Crystal & Method & Remark & Elastic modulus (E) [GPa] \\
\hline
a-Sc26.4Si15.5O33.1N25 & ML-r²SCAN+rVV10 & a learned potential made the glass & 143 \\
a-In-Zn-Ge-O (cation ratio In:Zn:Ge = 52:38:10) & ML-r²SCAN+rVV10 & a learned potential made the glass & 100 \\
a-Si25.3Ca17.6O35.5N21.7 & ML-r²SCAN+rVV10 & a learned potential made the glass & 104 \\
amorphous Co78Nb22 & ML-r2SCAN & a learned potential made the glass; the modulus is about 15% above a fully relaxed glass's & 158 \\
amorphous In56Cu32Al12 oxide & ML-r²SCAN+rVV10 & a learned potential made the glass & 103 \\
a-Al-Si-Zr-O (cation ratio Al:Si:Zr = 69:21:10) & ML-r²SCAN+rVV10 & a learned potential made the glass & 131 \\
nickel-tungsten-titanium metallic glass (56 at.% Ni, 35 at.% W and 9 at.% Ti) & ML-r2SCAN & a learned potential made the glass; the modulus is about 15% above a fully relaxed glass's & 166 \\
amorphous magnesium-tellurium-selenium (24 at.% Mg, 19 at.% Te and 57 at.% Se) & ML-r²SCAN+rVV10 & a learned potential made the glass & 26.6 \\
amorphous Sb92Sr8 oxynitride with 65% N & ML-r²SCAN+rVV10 & a learned potential made the glass & 49.7 \\
amorphous sodium-silicon-nitrogen-hydrogen (44 at.% Na, 5 at.% Si, 39 at.% N and 12 at.% H, 2.497 g/cm3) & ML-r²SCAN+rVV10 & a learned potential made the glass & 78 \\
a-(Hf0.74Si0.15Zr0.11)O2 & ML-r²SCAN+rVV10 & a learned potential made the glass & 135 \\
amorphous S53Al26In21 oxide & ML-r²SCAN+rVV10 & a learned potential made the glass & 59 \\
tungsten-titanium-yttrium metallic glass (77 at.% W, 14 at.% Ti and 9 at.% Y) & ML-r2SCAN & a learned potential made the glass; the modulus is about 15% above a fully relaxed glass's & 151 \\
a-(Zr0.52Ti0.48)O2 & ML-r²SCAN+rVV10 & a learned potential made the glass & 132 \\
tantalum-iron-cobalt-boron metallic glass (32 at.% Ta, 26 at.% Fe, 19 at.% Co and 23 at.% B) & ML-r2SCAN & a learned potential made the glass; the modulus is about 15% above a fully relaxed glass's & 197 \\
cobalt-gallium-boron metallic glass (91 at.% Co, 2 at.% Ga and 7 at.% B) & ML-r2SCAN & a learned potential made the glass; the modulus is about 15% above a fully relaxed glass's & 156 \\
amorphous B50Y38Mg6Ti6 oxide & ML-r²SCAN+rVV10 & a learned potential made the glass & 87 \\
amorphous silver-selenium-sulfur (37 at.% Ag, 23 at.% Se and 40 at.% S) & ML-r²SCAN+rVV10 & a learned potential made the glass & 31.8 \\
a-C:H (44 at.% H, 1.777 g/cm3) & ML-r²SCAN+rVV10 & a learned potential made the glass & 109 \\
titanium-zirconium-cobalt metallic glass (49 at.% Ti, 29 at.% Zr and 22 at.% Co) & ML-r2SCAN & a learned potential made the glass; the modulus is about 15% above a fully relaxed glass's & 82 \\
amorphous Si64Al22O14 oxynitride with 48% N & ML-r²SCAN+rVV10 & a learned potential made the glass & 160 \\
amorphous Ta44Ti31Sn25 oxide & ML-r²SCAN+rVV10 & a learned potential made the glass & 105 \\
amorphous iron-germanium (36 at.% Fe and 64 at.% Ge) & ML-r2SCAN & a learned potential made the glass; the modulus is about 15% above a fully relaxed glass's & 83 \\
amorphous arsenic-selenium-sulfur (47 at.% As, 34 at.% Se and 19 at.% S) & ML-r²SCAN+rVV10 & a learned potential made the glass & 15.5 \\